# Machine-learning estimates for real and hypothetical materials (not first-principles results)

Calculations on Ti3Co2In (space group P4/mmm, tetragonal) with ML-r2SCAN yield a modulus of rigidity of 70 GPa.

With ML-r2SCAN, we obtain for a dilute Sr solute in Nb (space group Im-3m) a solution energy E_sol (elemental solute reference) of 3.4 eV.

Calculations on a (221)-oriented surface of Hf2NbIr (space group P4/mmm, tetragonal) with ML-r2SCAN yield an E_vac − EF of 3.7 eV.

Calculations on the interface of ZnxCd1−xSe (x = 0.625) with Ge (substrate: Si(001)) with ML-HSE06 with spin–orbit coupling (remark: this method failed a lab check) yield a valence band discontinuity ΔEv (positive if higher in Zn0.625Cd0.375Se) of -1.4 eV.